Estimates, from a fitted model

# ML-estimated bandgap [eV]; ML-estimated formation enthalpy [eV/atom]; ML-estimated modulus of elasticity [GPa]
DyNaTe2 | 2.12 -1.49 47.5
TiGeBi6Se12 | 0.49 -0.44 49.7
F4PbC6S2 | 3.08 -0.60 15.9
AgGd0.5B0.5Se2 | 1.76 -0.74 42.5
CsMn0.19Te1.81O6 | 1.57 -1.42 112
Ba9RbGe3AuBr10 | 1.27 -1.86 32.8
Rb1.7Cs0.3NbTlS4 | 2.59 -1.16 22.5
CaAg2GeSe4 | 1.42 -0.72 35.6
Y2HgS4 | 1.96 -1.77 62
V0.02Fe3P1.98O8 | 3.03 -2.13 109
Li2In2ZrS6 | 2.35 -1.27 59
Ho2Ca1.6Cu0.4O5 | 3.07 -3.44 161
AgCl0.94I0.06 | 3.05 -0.63 20.3
Ag2GaAlS4 | 3.00 -0.78 58
RbGdMgTe3 | 2.41 -1.40 31.2
LiSi2AgS4 | 2.95 -0.80 45.5